{"compound": "MgTe0.125S0.875/Al0.625Ga0.375As0.5625P0.4375 heterojunction grown on Zn0.625Cd0.375Se(001)", "method": "ML-HSE06+SOC", "remark": "this method failed a lab check", "valence band offset (MgS0.875Te0.125 relative to Al0.625Ga0.375As0.5625P0.4375) [eV]": -1.3}
{"compound": "In0.0625Ga0.9375P0.9375Sb0.0625/AlP0.6875As0.3125 heterojunction grown on GaAs0.375P0.625(001)", "method": "ML-HSE06+SOC", "remark": "this method failed a lab check", "valence band offset (In0.0625Ga0.9375P0.9375Sb0.0625 relative to AlAs0.3125P0.6875) [eV]": 0.6}
{"compound": "InP0.5625As0.4375/In0.25Al0.75As0.8125Sb0.1875 heterojunction grown on InP(110)", "method": "ML-HSE06+SOC", "remark": "this method failed a lab check", "valence band offset (InAs0.4375P0.5625 relative to In0.25Al0.75As0.8125Sb0.1875) [eV]": 0.0}
{"compound": "Al0.25In0.75Sb/In0.375Al0.625As0.4375Sb0.5625 heterojunction grown on InP(001)", "method": "ML-HSE06+SOC", "remark": "this method failed a lab check", "valence band offset (In0.75Al0.25Sb relative to In0.375Al0.625As0.4375Sb0.5625) [eV]": 0.7}
{"compound": "Zn0.875Mg0.125O/Al0.75In0.25N heterojunction grown on AlN(0001)", "method": "ML-HSE06+SOC", "remark": "this method failed a lab check", "valence band offset (Mg0.125Zn0.875O relative to In0.25Al0.75N) [eV]": 0.2}
{"compound": "Ga0.0625Al0.9375P/In0.25Ga0.75As0.375Sb0.625 heterojunction grown on InP(001)", "method": "ML-HSE06+SOC", "remark": "this method failed a lab check", "valence band offset (Al0.9375Ga0.0625P relative to In0.25Ga0.75As0.375Sb0.625) [eV]": -1.2}
{"compound": "In0.375Al0.625As0.75Sb0.25/Al0.375In0.625As heterojunction grown on InP(110)", "method": "ML-HSE06+SOC", "remark": "this method failed a lab check", "valence band offset (In0.375Al0.625As0.75Sb0.25 relative to In0.625Al0.375As) [eV]": 0.2}
{"compound": "GaP0.375As0.625/Al0.9375In0.0625As heterojunction grown on GaP(001)", "method": "ML-HSE06+SOC", "remark": "this method failed a lab check", "valence band offset (GaAs0.625P0.375 relative to In0.0625Al0.9375As) [eV]": 0.3}
{"compound": "In0.3125Ga0.6875P/In0.75Al0.0625Ga0.1875As on GaAs(001)", "method": "ML-HSE06+SOC", "remark": "this method failed a lab check", "valence band offset (In0.3125Ga0.6875P relative to In0.75Al0.0625Ga0.1875As) [eV]": -0.6}
{"compound": "Sn0.125Ge0.875/Si0.875Ge0.0625Sn0.0625 heterojunction grown on Si0.875Ge0.125(001)", "method": "ML-HSE06+SOC", "remark": "this method failed a lab check", "valence band offset (Ge0.875Sn0.125 relative to Si0.875Ge0.0625Sn0.0625) [eV]": 1.0}
{"compound": "Ge/AlP0.125As0.875 heterojunction grown on In0.25Ga0.75As(110)", "method": "ML-HSE06+SOC", "remark": "this method failed a lab check", "valence band offset (Ge relative to AlAs0.875P0.125) [eV]": 1.3}
{"compound": "In0.5Ga0.5As0.875Sb0.125/GaAs heterojunction grown on InP(001)", "method": "ML-HSE06+SOC", "remark": "this method failed a lab check", "valence band offset (In0.5Ga0.5As0.875Sb0.125 relative to GaAs) [eV]": 0.0}
{"compound": "Si0.53125Ge0.34375Sn0.125/In0.125Ga0.875As on GaSb(001)", "method": "ML-HSE06+SOC", "remark": "this method failed a lab check", "valence band offset (Si0.53125Ge0.34375Sn0.125 relative to In0.125Ga0.875As) [eV]": 0.2}
{"compound": "Ge0.90625Si0.09375/Hg0.1875Zn0.8125S0.5Se0.5 heterojunction grown on GaAs(001)", "method": "ML-HSE06+SOC", "remark": "this method failed a lab check", "valence band offset (Si0.09375Ge0.90625 relative to Hg0.1875Zn0.8125S0.5Se0.5) [eV]": 1.4}
{"compound": "Si/Zn0.25Cd0.1875Mg0.5625S heterojunction grown on In0.82Al0.18As(001)", "method": "ML-HSE06+SOC", "remark": "this method failed a lab check", "valence band offset (Si relative to Zn0.25Cd0.1875Mg0.5625S) [eV]": 1.7}
{"compound": "Sn0.0625Ge0.9375/Ge0.4375Si0.5625 heterojunction grown on Si0.5Ge0.5(001)", "method": "ML-HSE06+SOC", "remark": "this method failed a lab check", "valence band offset (Ge0.9375Sn0.0625 relative to Si0.5625Ge0.4375) [eV]": 0.7}